Machine-learned estimates follow: all values approximate what the named method would give, and none is a calculation or measurement. Some random noise has been added.

Our ML-DFT (r2SCAN) estimate of the interfacial segregation energy for interstitial Fe in the interfacial region of TiCr2/Si(111) (remark: an idealized interface) is -2.78 eV.
The entry for the Na/Si(001) interface with the Pt_i defect (remark: an idealized interface) records the ML-DFT (r2SCAN) segregation energy per dopant atom as about -2.0 eV.
Next is the B_i defect where amorphous Ge0.3Si0.7O2 meets Si(001) (remark: an idealized interface; a learned potential made the glass), where ML-DFT (r2SCAN) puts the minimum segregation energy (interface minus semiconductor interior, at the most favourable site) at -3.6 eV.
Checked the ML-DFT (r2SCAN) dopant segregation energy (best interface site relative to the semiconductor interior, negative if the interface is preferred) for Cr at an interstitial site placed at the Nb3Sn (relaxed from COD 1523423)-on-Si(001) interface (remark: an idealized interface) and got -3.04 eV.
